Machine-learning estimates, not calculations

According to surrogate r2SCAN, As_int^-1 in LiTaO3 in R3c (rhombohedral) has a migration energy of 0.71 eV.